| compound | theory | remark | density (d) [g/cm^3] |
|---|---|---|---|
| non-crystalline ZrO2-Al2O3-B2O3-GeO2 (20.8 mol% GeO2, 18.2 mol% Al2O3 and 11.7 mol% B2O3, balance ZrO2) | ML-r²SCAN+rVV10 | a learned potential made the glass | 4.2 |
| non-crystalline Ga2O3-doped HfO2 (14.9 mol% Ga2O3) | ML-r²SCAN+rVV10 | a learned potential made the glass | 8.5 |
| non-crystalline SiO2/SnO2-doped ZnO (13 mol% SiO2 and 4 mol% SnO2) | ML-r²SCAN+rVV10 | a learned potential made the glass | 5.1 |
| non-crystalline Si0.67Y0.25Al0.08O1.36N0.32 | ML-r²SCAN+rVV10 | a learned potential made the glass | 3.3 |
| non-crystalline Se67Sb28Y5 | ML-r²SCAN+rVV10 | a learned potential made the glass | 5.1 |
| non-crystalline In2O3-La2O3 (47 mol% La2O3, balance In2O3) | ML-r²SCAN+rVV10 | a learned potential made the glass | 6.5 |
| non-crystalline Sc2O3-K2O (27 mol% K2O, balance Sc2O3) | ML-r²SCAN+rVV10 | a learned potential made the glass | 3.5 |
| non-crystalline In2O3-SnO2-SiO2 (27.4 mol% SnO2 and 11.3 mol% SiO2, balance In2O3) | ML-r²SCAN+rVV10 | a learned potential made the glass | 6.5 |
| non-crystalline La0.76Bi0.24O1.5 | ML-r²SCAN+rVV10 | a learned potential made the glass | 6.7 |
| a-Fe89Al11 | ML-r2SCAN | a learned potential made the glass | 7.1 |
| non-crystalline Sb54S27Ge10Te9 | ML-r²SCAN+rVV10 | a learned potential made the glass | 5.2 |
| a-Co62B28Nb10 | ML-r2SCAN | a learned potential made the glass | 8.2 |